Neural-network predictions for possibly hypothetical materials (not first-principles results)

ML-r2SCAN run on cubic Mg₃MnTe₄ [P-43m, cubic] finished: me* = 1.54 mₑ